* Zn5Cd10Se12S3 (space group Immm): ML-r2SCAN+rVV10 and r2SCAN h⁺ polaron eff. mass 0.91 mₑ
* Cs2Y2PaSe6 (space group C2/m): ML-r2SCAN+rVV10 and r2SCAN h⁺ polaron eff. mass 9.5 mₑ
* Cs2AgTaS4 (space group Fddd): ML-r2SCAN meta-GGA h⁺ polaron eff. mass 5.1 mₑ
* Sr3Al2N4 (space group C2/c): ML-r2SCAN meta-GGA h⁺ polaron eff. mass 2.61 mₑ